Machine-learning estimates for real and hypothetical materials

ML-DD-RSH-CAM run on Ba3SbP in P63/mmc, Se on Sb's site (remark: further charges may be stable) finished: (0/+1) level relative to the valence band maximum = 1.23 eV
ML-HSE06 run on orthorhombic AgInZrS4 in Imma, Ge-for-Zr substitution (remark: further charges may be stable) finished: (0/+1) level relative to the valence band maximum = 0.05 eV
ML-HSE06 run on orthorhombic LaMg2NbN4 in Pmn21, Al-for-Mg substitution (remark: further charges may be stable) finished: (0/+1) level relative to the valence band maximum = 3.25 eV
ML-r²SCAN+rVV10 with HSE06 band edges run on monoclinic ordered ZrSe0.5S1.5 in C2/m, Br-for-Se substitution (remark: further charges may be stable) finished: (0/+1) level relative to the valence band maximum = 1.32 eV
ML-r²SCAN with HSE06 band edges run on rhombohedral SrMg(HfO3)2 in R-3c, Al-for-Mg substitution (remark: further charges may be stable) finished: (0/+1) level relative to the valence band maximum = 5.51 eV
ML-r²SCAN with HSE06 band edges run on tetragonal Ba2MgGe2O7 in P-421m, Ni-for-Mg substitution (remark: further charges may be stable) finished: (0/+1) level relative to the valence band maximum = 2.23 eV
ML-DD-RSH-CAM run on Rb2MoS4 in Pnma, Br on S's site (remark: further charges may be stable) finished: (0/+1) level relative to the valence band maximum = 1.80 eV
ML-HSE06 run on triclinic RbSc3GeS2O11 in P-1, interstitial O (remark: further charges may be stable) finished: (0/+1) level relative to the valence band maximum = 1.02 eV
ML-HSE06 run on Ag2SnGeS4 in Pmn21, N on S's site (remark: further charges may be stable) finished: (0/+1) level relative to the valence band maximum = 0.13 eV
ML-HSE06 run on hexagonal ZnBe2Te3 in P63/mmc, I-for-Te substitution (remark: further charges may be stable) finished: (0/+1) level relative to the valence band maximum = 1.77 eV
ML-HSE06 run on orthorhombic Li6NbInO7 in Pnc2, W-for-Nb substitution (remark: further charges may be stable) finished: (0/+1) level relative to the valence band maximum = 3.82 eV
ML-r²SCAN with HSE06 band edges run on AgAlO2 in R-3m, Ti on Al's site (remark: further charges may be stable) finished: (0/+1) level relative to the valence band maximum = 2.26 eV
ML-r²SCAN with HSE06 band edges run on cubic B in Fd-3m, interstitial B (remark: further charges may be stable) finished: (0/+1) level relative to the valence band maximum = 2.10 eV
ML-DD-RSH-CAM run on rhombohedral SrSnF6 in R-3, F vacancy (remark: further charges may be stable) finished: (0/+1) level relative to the valence band maximum = 8.77 eV
ML-r²SCAN with HSE06 band edges run on cubic ordered Cd0.75Zn0.25Se in P-43m, Se-on-Zn antisite (remark: further charges may be stable) finished: (0/+1) level relative to the valence band maximum = 0.51 eV
ML-DD-RSH-CAM run on rhombohedral AgGaO2 in R-3m, O vacancy (remark: further charges may be stable) finished: (0/+1) level relative to the valence band maximum = 1.90 eV
ML-DD-RSH-CAM run on triclinic Y4Hf3O12 in P-1, vanadium-for-Hf substitution (remark: further charges may be stable) finished: (0/+1) level relative to the valence band maximum = 2.40 eV
ML-HSE06 run on Lu5ScN6 in C2/m, Zr on Lu's site (remark: further charges may be stable) finished: (0/+1) level relative to the valence band maximum = 1.00 eV
ML-HSE06 run on tetragonal Ag2MgGeO4 in I-4, Sr-for-Ag substitution (remark: further charges may be stable) finished: (0/+1) level relative to the valence band maximum = 1.93 eV
ML-HSE06 run on orthorhombic BeCl2 in Ibam, Sc-for-Be substitution (remark: further charges may be stable) finished: (0/+1) level relative to the valence band maximum = 4.23 eV
ML-DD-RSH-CAM run on rhombohedral CdGaAsS in R3m, As vacancy (remark: further charges may be stable) finished: (0/+1) level relative to the valence band maximum = 1.17 eV
ML-HSE06 run on Ba2Sn in Pnma, Tm on Ba's site (remark: further charges may be stable; 4f levels left out) finished: (0/+1) level relative to the valence band maximum = 0.30 eV
ML-r²SCAN with HSE06 band edges run on tetragonal BaZrN2 in P4/nmm, interstitial Ba (remark: further charges may be stable) finished: (0/+1) level relative to the valence band maximum = 2.08 eV
ML-HSE06 run on orthorhombic ordered In0.5Al0.5P in Pna21, H interstitial defect (remark: further charges may be stable) finished: (0/+1) level relative to the valence band maximum = 1.40 eV
ML-HSE06 run on tetragonal TmV2GaO8 in I-4, H interstitial defect (remark: further charges may be stable; 4f levels left out) finished: (0/+1) level relative to the valence band maximum = 2.58 eV
ML-r²SCAN with HSE06 band edges run on tetragonal Ba3Gd2O5Br2 in I4/mmm, H interstitial defect (remark: further charges may be stable) finished: (0/+1) level relative to the valence band maximum = 3.21 eV
ML-r²SCAN with HSE06 band edges run on triclinic Ga27As26P in P1, P-on-Ga antisite (remark: further charges may be stable) finished: (0/+1) level relative to the valence band maximum = 0.87 eV
ML-DD-RSH-CAM run on monoclinic LaCuOI2 in P21/m, H interstitial defect (remark: further charges may be stable) finished: (0/+1) level relative to the valence band maximum = 1.71 eV
ML-HSE06 run on monoclinic LaSiP3 in P21/c, Te-for-P substitution (remark: further charges may be stable) finished: (0/+1) level relative to the valence band maximum = 1.24 eV
ML-HSE06 run on trigonal Tl2SnP2S6 in P-3m1, Sn-on-P antisite (remark: further charges may be stable) finished: (0/+1) level relative to the valence band maximum = 0.53 eV
ML-HSE06 run on rhombohedral Ac2Te2Se in R-3m, Te-on-Ac antisite (remark: further charges may be stable) finished: (0/+1) level relative to the valence band maximum = 0.84 eV
ML-HSE06 run on valentinite (Sb2O3), Te-for-Sb substitution (remark: further charges may be stable) finished: (0/+1) level relative to the valence band maximum = 2.44 eV